Rough figures, taken from calculations and perturbed at random.

The short answer is that the approximate r²SCAN pair binding energy ((Ge$_{\mathrm{Si}}$-N$_{\mathrm{i}}$)$^{×}$ formed from Ge$_{\mathrm{Si}}^{×}$ + N$_{\mathrm{i}}^{×}$, positive means attraction) for an interstitial nitrogen atom neighboring a substitutional germanium impurity in Si is -0.1 eV.
The approximate PBE0 data give the pair binding energy ((N$_{\mathrm{i}}$-N$_{\mathrm{i}}$)$^{••}$ formed from N$_{\mathrm{i}}^{•}$ + N$_{\mathrm{i}}^{•}$, positive means attraction) for an interstitial nitrogen atom neighboring an interstitial nitrogen atom in baddeleyite-type HfO$_{2}$ (remark: N_i can rearrange into a lower defect) as about 1.74 eV.
The approximate HSE number for the pair binding energy (Fermi level at the host's own trapped electron's level, positive means attraction) of a niobium dopant on a titanium site neighboring a magnesium dopant on a titanium site in rutile O$_{2}$Ti (P4$_{2}$/mnm, #136) (remark: sensitive to the host's soft mode) is -0.2 eV.
With approximate HSE, the pair binding energy ((Ca$_{\mathrm{Ga}}$-Ga$_{\mathrm{i}}$)$^{••}$ formed from Ca$_{\mathrm{Ga}}$′ + Ga$_{\mathrm{i}}^{•••}$, positive means attraction) for interstitial gallium neighboring a calcium dopant on a gallium site in β-Ga$_{2}$O$_{3}$ (C2/m, #12) is about 1.59 eV.
